formula & symmetry & system & functional & remark & result \\
\hline
rhombohedral Tl$_2$Y$_5$B$_8$ & R-3m & - & ML-DFT-r2SCAN & - & electron-phonon resistivity at 300 K 37 micro-ohm cm \\
rhombohedral Bi$_3$SbTe$_6$ & R3m & substitutional boron on the tellurium site, at the chemical potential limit most favorable to the defect & ML-r²SCAN with HSE06 band edges & further charges may be stable & defect formation enthalpy with the Fermi energy at midgap 3.1 eV \\
barium peroxide (001)/barium hexafluorosilicate (10-10) & - & - & ML-r²SCAN+rVV10 with HSE06 band edges & - & hole barrier from BaO$_2$ into BaSiF$_6$ 4.8 eV \\
LaYTe2 & R-3m & - & ML-DFT-r2SCAN & - & heat of formation -1.7 eV atom⁻¹ \\